Rb2LiAlH6 (space group Fm-3m) | ML-r2SCAN+rVV10 | predicted energy band gap: 3.07 eV
Rh4IrInCr3Y4 (space group I4/mmm) | ML-r2SCAN meta-GGA | predicted energy band gap: 0.00 eV
barium vanadium oxide (BaV2O6) (space group C2/m) | ML-r2SCAN meta-GGA | predicted energy band gap: 3.08 eV
VPd2Se2 (space group Ibam) | ML-r2SCAN meta-GGA | predicted energy band gap: 0.00 eV
ThRh4Zn3 (space group R-3m) | ML-r2SCAN meta-GGA | predicted energy band gap: 0.00 eV
RuAsTe (space group P2_13) | ML-r2SCAN+rVV10 | predicted energy band gap: 0.00 eV
ordered Zr0.5Ti0.5Se2 (space group C2/m) | ML-r2SCAN+rVV10 | predicted energy band gap: 0.00 eV
Nb-Ag compound Nb3Ag5 (space group C2/m) | ML-r2SCAN meta-GGA | predicted energy band gap: 0.00 eV